* CuCd2(VO4)2 [R3m], at 300 K: ML-DFT (r2SCAN) lattice thermal conductivity 1.7 W/(m K)
* monoclinic sodium zirconium oxide [No. 15], at a temperature of 300 K: ML-DFT (r2SCAN) lattice thermal conductivity 6 W/(m K)